Rough figures, taken from calculations and perturbed at random

formula & symmetry & system & method & result \\
\hline
InGaZnO4 & P2/m & Al on Zn's site next to interstitial H, an ordered alloy & approximate HSE & E$_{bind}$ (positive = bound) for E$_{F}$ at the VBM -0.8 eV \\
aluminum nitride (AlN) & - & Hf-on-Al substitution complexed with a Be-on-Al substitution (HfAl–BeAl) & approximate HSE & E$_{bind}$ (positive = bound) for Be$_{\mathrm{Al}}$ (q = -1) + Hf$_{\mathrm{Al}}$ (q = +1) -> (Be$_{\mathrm{Al}}$-Hf$_{\mathrm{Al}}$) (q = 0) 0.79 eV \\